ML estimates for materials that may not exist (not calculations):

[ML-DFT-r2SCAN] hafnium disilicide–gallium nitride (0001̄) interface: interfacial energy γ = 0.18 J m-2
[ML-DFT-r2SCAN] Hf₃Si₂–zinc telluride (001) interface: interfacial energy γ = 0.75 J m-2
[ML-DFT-r2SCAN] TiNi on Si(111), with segregated Te: interfacial energy γ = 0.06 J m-2
[ML-DFT-r2SCAN] ScRu–SiGe (110) interface: interfacial energy γ = -0.63 J m-2
[ML-DFT-r2SCAN] HfOs–zinc telluride (110) interface: interfacial energy γ = 1.05 J m-2
[ML-DFT-r2SCAN] scandium diboride–Ga₂AsSb (110) interface: interfacial energy γ = 1.09 J m-2
[ML-DFT-r2SCAN] Pd₃B–InGaP₂ (001) interface: interfacial energy γ = 0.26 J m-2
[ML-DFT-r2SCAN] Zr₂Rh–β-Ga₂O₃ (2̄01) interface: interfacial energy γ = -4.46 J m-2
[ML-DFT-r2SCAN] PdGa5 on InAlP2(001): interfacial energy γ = 0.37 J m-2
[ML-DFT-r2SCAN] LaPb₃–zinc selenide (110) interface: interfacial energy γ = -0.55 J m-2
[ML-DFT-r2SCAN] NbRh₃–cadmium sulfide (0001) interface: interfacial energy γ = 0.82 J m-2
[ML-DFT-r2SCAN] CaSi on AlN(0001): interfacial energy γ = 1.66 J m-2
[ML-DFT-r2SCAN] ScPd on O-terminated diamond(111): interfacial energy γ = -6.64 J m-2
[ML-DFT-r2SCAN] tantalum diboride–4H-SiC (0001) interface: interfacial energy γ = 1.31 J m-2
[ML-DFT-r2SCAN] Yb₃Ge₅–silicon (111) interface, with W segregated at the interface: interfacial energy γ = 0.77 J m-2
[ML-DFT-r2SCAN] VRh₃–zinc sulfide (001) interface: interfacial energy γ = 1.07 J m-2
[ML-DFT-r2SCAN] TiIr–zinc oxide (0001) interface: interfacial energy γ = -3.00 J m-2
[ML-DFT-r2SCAN] cobalt disilicide–F-terminated diamond (001) interface: interfacial energy γ = -2.32 J m-2
[ML-DFT-r2SCAN] CoGa3 on AlGaN2(000-1): interfacial energy γ = 1.58 J m-2
[ML-DFT-r2SCAN] Cu2As on Si(110): interfacial energy γ = 0.47 J m-2
[ML-DFT-r2SCAN] LaIr₂–zinc oxide (0001) interface: interfacial energy γ = -2.61 J m-2
[ML-DFT-r2SCAN] dicobalt silicide–cadmium sulfide (0001) interface: interfacial energy γ = 1.36 J m-2
[ML-DFT-r2SCAN] HfRh–gallium nitride (101̄0) interface: interfacial energy γ = -0.08 J m-2
[ML-DFT-r2SCAN] Zr₂Ni–Cd₂SeTe (001) interface: interfacial energy γ = -0.37 J m-2